Rough figures, taken from calculations and perturbed at random

α-Al2O3, Ca_Al-F_O pair; approximate HSE06; transition level above valence band (+1/0): 0.95 eV
wurtzite AlN in P63mc, Ga_Al-Hf_Al complex; approximate HSE06; binding energy in the neutral charge state: -0.06 eV